1. Sc5AuPd4 (#123): ML-r²SCAN lowest plasmon 11.2 eV
2. YMg6ScSbPt5Au4 (#166): ML-r²SCAN lowest plasmon 12.8 eV